Estimates, from a fitted model

For each compound: ML-estimated energy gap [electronvolts]; ML-estimated Debye temperature [kelvins]; ML-estimated highest optical phonon frequency [meV]; ML-estimated bulk modulus B [GPa]; ML-estimated formation energy [eV/atom]
Nb3As2Se9 = 0.9, 221, 41, 41.5, -0.67
Na2Al2SiSe6 = 3.3, 206, 61, 23.8, -1.1
Cc HgS3CuAs = 1.5, 206, 47, 44.9, -0.24
CsCrPb0.8Hg0.2O4 = 2.1, 189, 110, 26.1, -1.8
Tl2Re2O7 = 3.0, 141, 120, 21.3, -1.5
ScC3.4Ge0.6NO10 = 5.0, 344, 250, 33.3, -1.6
Ba2SmGaS5 = 3.0, 259, 49, 50, -2.0
I-4 Zn0.66Cd0.44Cu1.665Ag0.185SnS4.1 = 1.4, 280, 44, 67, -0.56
SrBiFO2 = 3.4, 252, 75, 57, -2.5
ZnSe0.95O0.05 = 2.5, 275, 36, 66, -0.9
Ca2LuN2Cl = 2.9, 377, 64, 85, -1.8
Fddd K2TaAgO0.2S3.8 = 2.8, 165, 66, 18.7, -1.2
Cs2NaHoPt3Se6 = 1.3, 155, 30, 30.8, -1.0
PTe3Pb = 0.79, 141, 53, 28.2, -0.16
Na3SBr = 3.5, 288, 30, 25.0, -1.5
Na0.96Tl0.04CeSe2 = 2.1, 225, 25, 40.9, -1.9